Surrogate-model predictions

At the ML-estimated r2SCAN+rVV10 level, P4/mmm MnPd(110) on P6/mmm ZrB2(11-20) shows a work per unit area to separate the interface into two free surfaces of 3.51 J/m^2.
According to ML-estimated r2SCAN+rVV10, cubic Na (100) deposited on trigonal Ba$_{3}$MgNb$_{2}$O$_{9}$ (01-11) (remark: this method failed a lab check: work of separation) has a work per unit area to separate the interface into two free surfaces of 1.24 J/m^2.
According to ML-estimated r2SCAN+rVV10, Ta(110) on Ta-ended Ta2B(001) (CuAl2 structure) (remark: this method has passed no lab check, and failed one on pairs that react) has a reversible work per unit area to separate the interface into two free surfaces of 4.96 J/m^2.
According to ML-estimated r2SCAN+rVV10, P63/mmc Os(0001) on I41/a CaZnF4(001) (remark: this method failed a lab check: work of separation) has a work per unit area to separate the interface into two free surfaces of 0.87 J/m^2.
At the ML-estimated r2SCAN+rVV10 level, I4/mcm W5Si3(110) on Pm-3m FeCo(110) shows a work per unit area to separate the interface into two free surfaces of 4.53 J/m^2.
According to ML-estimated r2SCAN+rVV10, tetragonal SnO$_{2}$ (110) deposited on cubic ThO$_{2}$ (110) has a work per unit area to separate the interface into two free surfaces of 1.28 J/m^2.
At the ML-estimated r2SCAN+rVV10 level, Fm-3m TiN(100) on P-4m2 InGaAs2(100) [zincblende (110)] (remark: this method failed a lab check: work of separation) shows a work per unit area to separate the interface into two free surfaces of 0.8 J/m^2.
At the ML-estimated r2SCAN+rVV10 level, hexagonal NbSe$_{2}$ (0001) deposited on rhombohedral CuFeO$_{2}$ (01-12) (remark: this method failed a lab check: work of separation) shows a work per unit area to separate the interface into two free surfaces of 0.6 J/m^2.
According to ML-estimated r2SCAN+rVV10, cubic MgAg (111) deposited on cubic Th (111) has a work per unit area to separate the interface into two free surfaces of 2.11 J/m^2.
At the ML-estimated r2SCAN+rVV10 level, orthorhombic Ag$_{3}$Sn (001) deposited on rhombohedral NaRhO$_{2}$ (10-14) (remark: this method failed a lab check: work of separation) shows a work per unit area to separate the interface into two free surfaces of 1.33 J/m^2.
At the ML-estimated r2SCAN+rVV10 level, cubic FeCo (110) deposited on hexagonal BaAg$_{5}$ (0001) shows a work per unit area to separate the interface into two free surfaces of 2.43 J/m^2.
According to ML-estimated r2SCAN+rVV10, cubic HoRh (111) deposited on cubic FeNi$_{3}$ (111) has a work per unit area to separate the interface into two free surfaces of 3.54 J/m^2.
At the ML-estimated r2SCAN+rVV10 level, tetragonal TaO$_{2}$ (100) deposited on tetragonal SrNb$_{4}$O$_{6}$ (001) shows a work per unit area to separate the interface into two free surfaces of 1.27 J/m^2.
According to ML-estimated r2SCAN+rVV10, orthorhombic PtGe$_{2}$ (101) deposited on cubic PbSe (110) (remark: this method failed a lab check: work of separation) has a work per unit area to separate the interface into two free surfaces of 0.95 J/m^2.
According to ML-estimated r2SCAN+rVV10, cubic CuAu$_{3}$ (111) deposited on tetragonal LaCuOS (001) (remark: this method failed a lab check: work of separation) has a work per unit area to separate the interface into two free surfaces of 1.5 J/m^2.
According to ML-estimated r2SCAN+rVV10, P6/mmm TaB2(0001) on R-3 ScCl3(0001) (remark: this method failed a lab check: work of separation) has a work per unit area to separate the interface into two free surfaces of 0.35 J/m^2.
According to ML-estimated r2SCAN+rVV10, orthorhombic CaTiO$_{3}$ (001) deposited on cubic Y$_{2}$O$_{3}$ (110) has a work per unit area to separate the interface into two free surfaces of 1.4 J/m^2.
At the ML-estimated r2SCAN+rVV10 level, cubic Pb (100) deposited on tetragonal ZnAl$_{2}$Se$_{4}$ (100) (remark: this method failed a lab check: work of separation) shows a work per unit area to separate the interface into two free surfaces of 0.26 J/m^2.
At the ML-estimated r2SCAN+rVV10 level, cubic Pt (111) deposited on monoclinic NbAs$_{2}$ (001) shows a work per unit area to separate the interface into two free surfaces of 4.03 J/m^2.
According to ML-estimated r2SCAN+rVV10, orthorhombic Ni$_{3}$B (010) deposited on hexagonal C (0001) has a work per unit area to separate the interface into two free surfaces of 1.36 J/m^2.
According to ML-estimated r2SCAN+rVV10, P63/mmc RhTe(10-10) on Pm-3m ScPd3(110) has a work per unit area to separate the interface into two free surfaces of 2.53 J/m^2.
According to ML-estimated r2SCAN+rVV10, cubic Ti$_{2}$C (100) deposited on hexagonal PdTe (10-10) has a work per unit area to separate the interface into two free surfaces of 2.22 J/m^2.
According to ML-estimated r2SCAN+rVV10, cubic TiRu (110) deposited on tetragonal CoPt (100) has a work per unit area to separate the interface into two free surfaces of 4.75 J/m^2.
According to ML-estimated r2SCAN+rVV10, hexagonal MgTe (11-20) deposited on orthorhombic Ag$_{2}$BaSnS$_{4}$ (100) has a work per unit area to separate the interface into two free surfaces of 0.69 J/m^2.
According to ML-estimated r2SCAN+rVV10, hexagonal Ni$_{3}$N (10-11) deposited on hexagonal TaS$_{2}$ (0001) has a work per unit area to separate the interface into two free surfaces of 2.39 J/m^2.
At the ML-estimated r2SCAN+rVV10 level, Sc (0001)/B-terminated Mo$_{2}$B (001) (CuAl2 structure) (remark: this method has passed no lab check, and failed one on pairs that react) shows a reversible work per unit area to separate the interface into two free surfaces of 4.2 J/m^2.
At the ML-estimated r2SCAN+rVV10 level, cubic InTe (100) deposited on cubic HoTl (100) shows a work per unit area to separate the interface into two free surfaces of 2.07 J/m^2.
At the ML-estimated r2SCAN+rVV10 level, cubic HfN (100) deposited on cubic V$_{3}$Sb (110) shows a work per unit area to separate the interface into two free surfaces of 4.18 J/m^2.
According to ML-estimated r2SCAN+rVV10, P4/mbm Nb3B2(100) on Fm-3m NaF(100) (remark: this method failed a lab check: work of separation) has a work per unit area to separate the interface into two free surfaces of 0.98 J/m^2.
According to ML-estimated r2SCAN+rVV10, tetragonal TiAlN$_{2}$ (001) [rock salt (100)] deposited on cubic MgIn$_{2}$S$_{4}$ (100) (remark: this method failed a lab check: work of separation) has a work per unit area to separate the interface into two free surfaces of 1.33 J/m^2.
According to ML-estimated r2SCAN+rVV10, tetragonal Hf$_{3}$Te$_{2}$ (001) deposited on tetragonal Hf$_{5}$Te$_{4}$ (100) has a work per unit area to separate the interface into two free surfaces of 0.39 J/m^2.
At the ML-estimated r2SCAN+rVV10 level, I41/amd WB(112) on R-3m AgScO2(01-12) (remark: this method failed a lab check: work of separation) shows a work per unit area to separate the interface into two free surfaces of 1.63 J/m^2.